Surrogate-model predictions

{"compound": "quartz (SiO2)", "space_group": "P3221", "system": "Ag at a site normally held by Si as a nearest neighbour of interstitial Cu", "method": "surrogate HSE06", "binding energy (positive if they attract) (Ag_Si(-3) + Cu_i(+1) → Ag_Si–Cu_i(-2)) [eV]": 3.35}
{"compound": "BeO", "system": "As substituting Be and migrating via a Be vacancy in charge state +1, wurtzite", "method": "ML-predicted r2SCAN", "migration barrier [eV]": 2.63}
{"compound": "beta-Si3N4", "space_group": "P63/m", "system": "Te_N-Mn_i complex", "method": "estimated HSE06", "remark": "shallow levels aren't counted", "energy of the +3/+2 transition above the valence band top [eV]": 0.97}
{"compound": "zinc-blende GaAs", "system": "complex of one Ca atom in place of a host Ga atom and the Ba-on-Ga substitution at nearest-neighbour separation", "method": "ML-predicted HSE06", "energy lowering upon pairing, Ba_Ga(-1) + Ca_Ga(-1) → Ba_Ga–Ca_Ga(-2) [eV]": -0.18}
{"compound": "bixbyite In2O3", "system": "B on the In sublattice with one Y atom in place of a host In atom as its nearest neighbour", "method": "ML-predicted HSE06", "binding energy at E_F = mid-gap [eV]": 0.25}
{"compound": "fluorite CaF2", "system": "1NN complex of interstitial O with the Cu_Ca substitutional defect", "method": "surrogate HSE06", "remark": "shallow levels aren't counted", "+1/0 ionization level above the VBM [eV]": 1.65}
{"compound": "3C-GaP", "system": "complex of Cd substituting for Ga and F in place of one P atom", "method": "ML-HSE06", "binding energy (positive if they attract) (between neutral defects) [eV]": 2.28}
{"compound": "monoclinic ZrO2", "system": "1NN complex of In substituting for Zr with the Sr-on-Zr substitution", "method": "surrogate HSE06", "reaction energy gain for In_Zr(-1) + Sr_Zr(-2) → In_Zr–Sr_Zr(-3) [eV]": -0.23}
{"compound": "m-HfO2", "system": "carbon in place of one hafnium atom paired with fluorine substituting for oxygen", "method": "surrogate HSE06", "remark": "shallow levels aren't counted", "location of ε(+3/+2) above the valence band edge [eV]": 0.25}
{"compound": "GaN", "system": "mobile interstitial Sn in the 0 charge state, wurtzite", "method": "estimated r2SCAN", "migration energy [eV]": 1.41}
{"compound": "diamond", "system": "complex of Si replacing a C atom and an extra, interstitial Cu atom", "method": "surrogate HSE06", "complex binding energy for total charge 0 [eV]": 0.18}
{"compound": "4H-SiC", "space_group": "P63mc", "system": "H_Si-Mg_C pair", "method": "ML-predicted HSE06", "binding energy of the complex formed via H_Si(-1) + Mg_C(+2) → H_Si–Mg_C(+1) [eV]": 4.57}
{"compound": "zircon-type HfSiO4", "system": "Ti_Si substitutional defect as a nearest neighbour of the Be_Hf substitutional defect", "method": "ML-predicted HSE06", "binding energy of the pair in charge state -2 [eV]": 0.7}
{"compound": "SnO", "space_group": "P4/nmm", "system": "Mo migration by the interstitial mechanism, tetragonal, charge +4", "method": "surrogate r2SCAN", "kinetic barrier to long-range diffusion [eV]": 1.2}
{"compound": "anatase TiO2", "system": "Cl_i interstitial paired with interstitial F", "method": "ML-HSE06", "remark": "shallow levels aren't counted", "transition level above valence band (+2/+1) [eV]": 0.75}
{"compound": "monoclinic Ga2O3", "system": "Zn_Ga-F_i complex", "method": "estimated HSE06", "reaction energy gain for Zn_Ga(-1) + F_i(-1) → Zn_Ga–F_i(-2) [eV]": -0.21}
{"compound": "theta-Al2O3", "space_group": "C2/m", "system": "V_Al-V_Al complex", "method": "ML-HSE06", "equilibrium binding energy at mid-gap [eV]": -2.27}
{"compound": "SrTiO3", "space_group": "I4/mcm", "system": "As migration by the vacancy mechanism, tetragonal, on O's site, paired with a vacancy of O, charge -1", "method": "estimated r2SCAN", "energy barrier for diffusion (excluding formation) [eV]": 2.81}
{"compound": "ZnO", "system": "interstitial Co atom in the +1 charge state, wurtzite", "method": "ML-estimated r2SCAN", "migration enthalpy [eV]": 0.69}
{"compound": "Hf0.5Zr0.5O2 in hafnia's polar orthorhombic form, with Hf and Zr in alternate (001) planes", "system": "Ca_Hf substitutional defect and one Mg atom in place of a host Zr atom on neighbouring sites", "method": "ML-predicted HSE06", "binding energy of the neutral pair [eV]": 1.3}
{"compound": "Cu2O", "space_group": "Pn-3m", "system": "niobium atom occupying a copper site next to strontium substituting for copper", "method": "ML-HSE06", "remark": "shallow levels aren't counted", "+3/+2 level below the conduction band minimum [eV]": 1.45}
{"compound": "zinc-blende AlAs", "space_group": "F-43m", "system": "substitutional nitrogen on the arsenic sublattice next to a C_i interstitial", "method": "ML-HSE06", "pair binding energy (N_As(0) + C_i(+1) → N_As–C_i(+1)) [eV]": 1.31}
{"compound": "ZnSe", "space_group": "F-43m", "system": "+3 state of mobile interstitial Ga, zinc-blende", "method": "ML-estimated r2SCAN", "rate-limiting migration barrier [eV]": 1.27}
{"compound": "N2OSi2", "space_group": "Cmc21, #36", "system": "migration of the vanadium interstitial, orthorhombic, neutral", "method": "ML-estimated HSE06", "migration barrier [eV]": 0.63}
{"compound": "bixbyite Sc2O3", "system": "O on Sc's site next to W on Sc's site", "method": "estimated HSE06", "charge-conserving binding energy for O_Sc(-2) + W_Sc(+1) → O_Sc–W_Sc(-1) [eV]": 1.96}
{"compound": "bulk 2H-WSe2", "system": "substitutional Ni on the W sublattice paired with P replacing a Se atom", "method": "ML-estimated HSE06", "binding energy (positive if they attract) (Ni_W(0) + P_Se(-1) → Ni_W–P_Se(-1)) [eV]": 0.15}
{"compound": "germanium", "system": "Ti_Ge-V_Ge pair", "method": "estimated HSE06", "energy gain upon Ti_Ge(0) + v_Ge(0) → Ti_Ge–v_Ge(0) [eV]": 0.82}
{"compound": "Nb", "space_group": "Im-3m", "system": "Hf on the Nb site paired with a Nb vacancy, bcc", "method": "ML-estimated r2SCAN", "migration energy [eV]": 1.08}
{"compound": "bixbyite Y2O3", "system": "P on O's site next to Sc on Y's site", "method": "ML-HSE06", "binding energy (attraction positive) for P_O(-1) + Sc_Y(0) → P_O–Sc_Y(-1) [eV]": 0.45}
{"compound": "wurtzite AlN", "system": "molybdenum atom occupying an aluminum site paired with an extra, interstitial nickel atom", "method": "surrogate HSE06", "remark": "shallow levels aren't counted", "location of ε(+1/0) above the valence band edge [eV]": 3.24}
{"compound": "bulk 2H-MoS2", "system": "Se_S-Na_i complex", "method": "ML-predicted HSE06", "neutral-state association energy [eV]": -0.06}
{"compound": "tin dioxide (SnO2)", "space_group": "#136", "system": "vanadium interstitial migration, rutile, q = +2", "method": "estimated r2SCAN", "migration barrier [eV]": 1}